compound	symmetry	functional	estimated band gap [eV]
cubic CuSc	Pm-3m, cubic	ML-r²SCAN	0.0
rhombohedral AlCaSi4	R-3m, rhombohedral	ML-r²SCAN	0.0